Output of a DFT surrogate for known or invented materials (not simulated directly).

scandium gallium tungsten oxide (ScGaWO6) in P-31c, at 300 kelvin / ML-DFT (r2SCAN) / frequency at which the normalised accumulated lattice thermal conductivity reaches 90% 195 1/cm
zinc tantalum oxide (Zn3Ta2O8) in C2/c, at 300 kelvin / ML-DFT (r2SCAN) / frequency at which the normalised accumulated lattice thermal conductivity reaches 90% 123 1/cm
Li5Gd5Ti2Ge3O20 in P-42c, at 300 kelvin / ML-DFT (r2SCAN) / frequency at which the normalised accumulated lattice thermal conductivity reaches 90% 133 1/cm
gallium sulfide (Ga2S5) in Cc, at 300 kelvin / ML-r²SCAN+rVV10 / frequency at which the normalised accumulated lattice thermal conductivity reaches 90% 108 1/cm
Ti6Al9Ag5Sn10P10 in I-4m2, at 300 K / ML-r²SCAN+rVV10 / frequency at which the normalised accumulated lattice thermal conductivity reaches 90% 146 1/cm
copper aluminum oxide (CuAl4O7) in Cmcm, at 300 kelvin / ML-DFT (r2SCAN) / frequency at which the normalised accumulated lattice thermal conductivity reaches 90% 310 1/cm
BeHg3As2S9 in P4/mmm, at 300 K / ML-r²SCAN+rVV10 / frequency at which the normalised accumulated lattice thermal conductivity reaches 90% 116 1/cm
Rb2LiGaSb4S9 in P-1, at 300 K / ML-r²SCAN+rVV10 / frequency at which the normalised accumulated lattice thermal conductivity reaches 90% 90 1/cm
CsYP2O7 in P21, at 300 kelvin / ML-DFT (r2SCAN) / frequency at which the normalised accumulated lattice thermal conductivity reaches 90% 340 1/cm
BeCd3Te2Ir2Se5 in P4/mmm, at 300 kelvin / ML-r²SCAN+rVV10 / frequency at which the normalised accumulated lattice thermal conductivity reaches 90% 83 1/cm
Rb3AgSb2Au2O8 in P3m1, at 300 kelvin / ML-DFT (r2SCAN) / frequency at which the normalised accumulated lattice thermal conductivity reaches 90% 195 1/cm
strontium magnesium silicide (SrMg5Si3) in Cmcm, at 300 kelvin / ML-DFT (r2SCAN) / frequency at which the normalised accumulated lattice thermal conductivity reaches 90% 226 1/cm
barium hafnium tin oxide (Ba2HfSnO6) in P21/c, at 300 kelvin / ML-DFT (r2SCAN) / frequency at which the normalised accumulated lattice thermal conductivity reaches 90% 280 1/cm
Bi2O2(TeO4) in C2/c, at 300 kelvin / ML-DFT (r2SCAN) / frequency at which the normalised accumulated lattice thermal conductivity reaches 90% 280 1/cm
MgBi3SbSe5S4 in C2, at 300 kelvin / ML-DFT (r2SCAN) / frequency at which the normalised accumulated lattice thermal conductivity reaches 90% 86 1/cm
zinc bromide (ZnBr2) in Ibam, at 300 kelvin / ML-r²SCAN+rVV10 / frequency at which the normalised accumulated lattice thermal conductivity reaches 90% 108 1/cm